Estimated by a model fitted to DFT

- 4H-SiC (P63mc, no. 186), As_C–Ga_Si center: ML-estimated DFT-HSE06 binding energy (As_C^1+ + Ga_Si^1- ⇌ (As_C–Ga_Si)^0, positive means attraction) 0.56 eV
- monoclinic HfO2 (P21/c), Br on O's site next to Lu on Hf's site: ML-estimated DFT-HSE06 binding energy (neutral defects, positive means attraction) 5.27 eV
- α-Al2O3 (R-3c), Ca on Al's site next to Mo on Al's site: ML-predicted DFT-HSE06 binding energy (neutral defects, positive means attraction) 4.04 eV
- C (Fd-3m, no. 227), B_C–Si_C center: surrogate DFT-HSE06 binding energy (p-type limit, EF = Ev, positive means attraction) 0.58 eV